formula & space group & system & theory & result \\
\hline
Ru$_{11}$HIO$_{47}$ & P1, no. 1 & 300 K & ML-DFT (r2SCAN) & k$_L$ (no isotope scattering) 1.5 W m-1 K-1 \\
SiTe & Cmc2$_1$, no. 36 & 300 K & ML-DFT (r2SCAN) & k$_L$ (no isotope scattering) 9 W m-1 K-1 \\
SrLaGaTiO6 & R3 & - & ML-DFT (r2SCAN) & directionally averaged lattice thermal conductivity κ$_l$ at room temperature for a monoisotopic composition (Peierls–Boltzmann equation, r2SCAN) 4 W m-1 K-1 \\
Hg$_2$NaRbI$_6$ & R3, no. 146 & 300 K & ML-r2SCAN+rVV10 & k$_L$ (no isotope scattering) 0.24 W m-1 K-1 \\
Zn$_2$MgTe$_3$ & Cc, no. 9 & - & ML-DFT (r2SCAN) & directionally averaged lattice thermal conductivity κ$_l$ at room temperature for a monoisotopic composition (Peierls–Boltzmann equation, r2SCAN) 12 W m-1 K-1 \\
Cs2InGaSe2Te2 & C2 & - & ML-DFT (r2SCAN) & directionally averaged lattice thermal conductivity κ$_l$ at room temperature for a monoisotopic composition (Peierls–Boltzmann equation, r2SCAN) 0.5 W m-1 K-1 \\
Bi2CrO4Br & Pbcm & at 300 K & ML-r2SCAN+U & k$_L$ (no isotope scattering) 4 W m-1 K-1 \\
ZnMnRh4S8 & Cm & at 300 K & ML-r2SCAN+rVV10 & k$_L$ (no isotope scattering) 14 W m-1 K-1 \\
Hf3Cr3Cu4SiGeS16 & Fm-3m & at 300 K & ML-r2SCAN+rVV10 & k$_L$ (no isotope scattering) 3 W m-1 K-1 \\
Mo$_2$TaLiNa$_2$O$_6$ & P6$_3$/mmc, no. 194 & - & ML-DFT (r2SCAN) & directionally averaged lattice thermal conductivity κ$_l$ at room temperature for a monoisotopic composition (Peierls–Boltzmann equation, r2SCAN) 15 W m-1 K-1 \\
Ca$_3$B$_2$N$_4$ & Immm, no. 71 & - & ML-DFT (r2SCAN) & directionally averaged lattice thermal conductivity κ$_l$ at room temperature for a monoisotopic composition (Peierls–Boltzmann equation, r2SCAN) 5 W m-1 K-1 \\
MgBi$_2$Te$_4$ & R$\bar{3}$m, no. 166 & 300 K & ML-r2SCAN+rVV10 & k$_L$ (no isotope scattering) 1.5 W m-1 K-1 \\
Ge4Te3Se & R-3m & temperature: 300 & ML-r2SCAN+rVV10 & directionally averaged lattice thermal conductivity κ$_l$ at room temperature for a monoisotopic composition (Peierls–Boltzmann equation, r2SCAN) 3.1 W m-1 K-1 \\
NaGaO2 & Pna21 & - & ML-DFT (r2SCAN) & directionally averaged lattice thermal conductivity κ$_l$ at room temperature for a monoisotopic composition (Peierls–Boltzmann equation, r2SCAN) 10 W m-1 K-1 \\
WSc$_2$O$_6$ & I4/m, no. 87 & 300 K & ML-DFT (r2SCAN) & k$_L$ (no isotope scattering) 6 W m-1 K-1 \\
Cs$_2$Ge$_8$H$_6$PbO$_{22}$ & P1, no. 1 & 300 K & ML-DFT (r2SCAN) & k$_L$ (no isotope scattering) 1.0 W m-1 K-1 \\
BeLiB$_6$P$_2$ & Pnma, no. 62 & - & ML-r2SCAN+rVV10 & directionally averaged lattice thermal conductivity κ$_l$ at room temperature for a monoisotopic composition (Peierls–Boltzmann equation, r2SCAN) 12 W m-1 K-1 \\
RuRhCaO$_6$ & P312, no. 149 & 300 K & ML-DFT (r2SCAN) & k$_L$ (no isotope scattering) 7 W m-1 K-1 \\
Lu$_3$O$_4$ & P2$_1$/c, no. 14 & 300 K & ML-DFT (r2SCAN) & k$_L$ (no isotope scattering) 6 W m-1 K-1 \\
SbO$_5$V & C2/c, no. 15 & - & ML-DFT (r2SCAN) & directionally averaged lattice thermal conductivity κ$_l$ at room temperature for a monoisotopic composition (Peierls–Boltzmann equation, r2SCAN) 5 W m-1 K-1 \\
Ta$_{16}$Cr$_{15}$TeO$_{88}$ & R3m, no. 160 & 300 K & ML-DFT (r2SCAN) & k$_L$ (no isotope scattering) 1.5 W m-1 K-1 \\
FeNpSr$_2$Rb$_4$Se$_8$ & P$\bar{4}$2$_1$m, no. 113 & 300 K & ML-r2SCAN+rVV10 & k$_L$ (no isotope scattering) 0.9 W m-1 K-1 \\
MnMg$_6$Se$_4$S$_3$ & P2$_1$/c, no. 14 & 300 K & ML-DFT (r2SCAN) & k$_L$ (no isotope scattering) 4 W m-1 K-1 \\
Bi$_2$GdO$_4$Cl & P4/mmm, no. 123 & 300 K & ML-DFT (r2SCAN) & k$_L$ (no isotope scattering) 6 W m-1 K-1 \\